{"compound": "ordered AgInTe0.5Se1.5", "space_group": "C2", "system": "(001) face, from the bulk band edges", "method": "ML-r2SCAN+rVV10", "conduction band minimum below the vacuum level [eV]": 5.1}
{"compound": "KCu2BiF8", "space_group": "I422", "method": "ML-r2SCAN shifted to the HSE06 gap", "ordinary-ray index of refraction at a wavelength of 589 nm": 1.6}
{"compound": "Sr6GaSbAu8", "space_group": "I-42d", "method": "ML-r2SCAN+rVV10", "formation energy E_f calculated with spin–orbit coupling (SOC) [eV/atom]": -0.8}
{"compound": "YPdPtAg", "space_group": "Pmmm", "method": "ML-DFT-r2SCAN", "Poisson's ratio ν": 0.34}